Estimated by a model fitted to DFT

## P63/mmc Er(0001) on Pm-3m ScPt(110)
estimated r2SCAN+rVV10 results
work of interfacial separation: 2.78 J/m^2